ML-r2SCAN meta-GGA gives a (2 2 1) slab of Al₂Se₃ in Cmc2₁ an ionization potential (IP) of 6.32 eV. ML-r2SCAN meta-GGA predicts that a (0 0 1) slab of Mg₃ZrSe₆O₁₇ in Pbcn has an ionization potential (IP) of 6.23 eV. ML-r2SCAN meta-GGA gives the (001) surface of Sc2In2Mo2P2O17 in Pbcm an ionization potential (IP) of 8.01 eV. ML-r2SCAN meta-GGA predicts that a (0 0 1) slab of Mg₄SiN₄ in P2₁/m has an ionization potential (IP) of 3.55 eV.